Compound & Space group & Case & Method & Remark & Trap level E$_{t}$ − E$_{v}$ (+/0) [eV] \\
\hline
Co$_{2}$Ge$_{3}$S$_{3}$ & #148 & bromine dopant on a sulfur site & ML-r²SCAN with HSE06 band edges & further charges may be stable & 1.1 \\
stibiocolumbite (NbSbO$_{4}$) & - & hydrogen interstitial defect & ML-HSE06 & further charges may be stable & 3.1 \\
ScWN$_{3}$ & #161 & hydrogen interstitial defect & ML-HSE06 & further charges may be stable & 2.5 \\
YAgS$_{2}$ & #62 & native yttrium interstitial & ML-r²SCAN with HSE06 band edges & further charges may be stable & 2.5 \\
Hf$_{2}$TiAl$_{12}$O$_{24}$ & #11 & silicon dopant on an aluminum site & ML-r²SCAN with HSE06 band edges & further charges may be stable & 3.6 \\
SiO$_{2}$ & #20 & lithium interstitial defect & ML-HSE06 & further charges may be stable & 6.3 \\
SnMn$_{2}$O$_{6}$ & #12 & chlorine dopant on an oxygen site & ML-HSE06 & further charges may be stable & 2.4 \\
SrWO$_{4}$ & #14 & native tungsten interstitial & ML-HSE06 & further charges may be stable & 4.3 \\
Ca$_{2}$NF & #227 & sulfur dopant on a nitrogen site & ML-HSE06 & further charges may be stable & 2.8 \\
La$_{4}$Zr$_{3}$Sn$_{3}$Se$_{6}$O$_{9}$ & #62 & thulium dopant on a tin site & ML-HSE06 & further charges may be stable; 4f levels left out & 1.8 \\
CaGeO$_{3}$ & #6 & native oxygen interstitial & ML-DD-RSH-CAM & further charges may be stable & 2.0 \\
LiSnS & #12 & native tin interstitial & ML-r²SCAN+rVV10 with HSE06 band edges & further charges may be stable & 0.5 \\
Li$_{7}$YZn$_{2}$Cu$_{2}$PN$_{7}$ & #82 & nitrogen on the zinc site & ML-DD-RSH-CAM & further charges may be stable & 1.1 \\
BaCa$_{2}$MgSi$_{2}$O$_{8}$ & #147 & aluminum dopant on a silicon site & ML-DD-RSH-CAM & further charges may be stable & 1.5 \\
BeZnSi$_{2}$As$_{4}$ & #82 & nickel dopant on a zinc site & ML-r²SCAN with HSE06 band edges & further charges may be stable & 0.1 \\
Cd3Se2Te & Cc & Cl on Se's site & ML-r²SCAN+rVV10 with HSE06 band edges & further charges may be stable & 1.4 \\
SrCaSi & #62 & native strontium interstitial & ML-HSE06 & further charges may be stable & 0.9 \\
KAuO$_{2}$ & #166 & hydrogen interstitial defect & ML-r²SCAN with HSE06 band edges & further charges may be stable & 1.9 \\
Mg$_{3}$Al$_{3}$Bi$_{2}$Sb$_{5}$ & #1 & antimony on the bismuth site & ML-r²SCAN+rVV10 with HSE06 band edges & further charges may be stable & 0.0 \\
PdF2 & Fm-3m & F vacancy & ML-DD-RSH-CAM & further charges may be stable & 2.5 \\
KHoMo2O8 & Pbcn & Re on Mo's site & ML-HSE06 & further charges may be stable; 4f levels left out & 3.5 \\
MgSiO$_{3}$ & #148 & aluminum dopant on a magnesium site & ML-r²SCAN with HSE06 band edges & further charges may be stable & 7.4 \\
AgMgInSe3 & C2221 & interstitial Se & ML-r²SCAN+rVV10 with HSE06 band edges & further charges may be stable & 0.3 \\
Mg2ZnO3 & Cmc21 & Cl on O's site & ML-HSE06 & further charges may be stable & 4.2 \\